Machine-learning estimates, not calculations

Calculations on the Li_Al-F_i pair in α-Al2O3 with ML-HSE06 (remark: shallow levels aren't counted) yield a ε(-1/-2) measured down from the conduction band edge of 5.97 eV.
With estimated HSE06, we obtain for Nb migration by the vacancy mechanism in Ga2O3 (space group C2/m) (β-phase, on Ga's site, paired with a vacancy of Ga, charge -1) a rate-limiting migration barrier of 2.71 eV.
Calculations on Ca on Si's site next to a vacancy of Si in α-quartz SiO2 with ML-estimated HSE06 yield an energy lowering upon pairing, Ca_Si(+2) + v_Si(0) → Ca_Si–v_Si(+2) of 4.36 eV.
Calculations on Be on Sn's site next to Nb on Sn's site in tetragonal rutile SnO2 with ML-HSE06 yield a binding energy (positive if they attract) (Fermi level at the conduction band's bottom) of 1.37 eV.